According to ML-PBEsol, hexagonal Nb3AuC2 (space group P63/mmc) has a bulk modulus B_0 of 233 GPa. At the ML-r2SCAN level, orthorhombic PrAgIr (space group Pnma) shows a bulk modulus B_0 of 109 GPa. According to ML-r2SCAN+rVV10, trigonal BiScFeO7 (space group P-3) has a bulk modulus B_0 of 81 GPa. At the ML-r2SCAN+rVV10 level, Te2As4AuSe2S (space group P-1) shows a bulk modulus B_0 of 20.5 GPa. According to ML-r2SCAN+U, cubic Fe3MoS6 (space group Ia-3) has a bulk modulus B_0 of 78 GPa. According to ML-r2SCAN, rhombohedral Ba6Cu2Ir2Pb2O15 (space group R-3c) has a bulk modulus B_0 of 90 GPa. According to ML-r2SCAN, TiTaSnN (space group P63mc) has a bulk modulus B_0 of 172 GPa. At the ML-r2SCAN level, orthorhombic Ce3Ag4Ge4 (space group Immm) shows a bulk modulus B_0 of 82 GPa. According to ML-r2SCAN+rVV10, monoclinic C5H4MnN2S5 (space group P21) has a bulk modulus B_0 of 13.6 GPa. According to ML-r2SCAN+rVV10, hexagonal AlZr4C3 (space group P63/mmc) has a bulk modulus B_0 of 165 GPa. According to ML-r2SCAN, orthorhombic K2Zn2ZrS5 (space group Cmc21) has a bulk modulus B_0 of 35.4 GPa. According to ML-r2SCAN, Hf2SScCl2 (space group R3m) has a bulk modulus B_0 of 35.3 GPa.